Estimates for ideal, clean interfaces

B1 KF(100) with a HfO2(010) (Pbca) overlayer; ML-estimated r2SCAN+rVV10; interface separation energy: 1.11 J m-2